Estimated by a model fitted to DFT

NbAu2(10-10) (P6/mmm)/Ca5P3O12F(0001) (P63/m) stack by ML-predicted r²SCAN+rVV10 (remark: this method failed a lab check: work of separation) -> work per unit area to separate the interface into two free surfaces 1.2 J m-2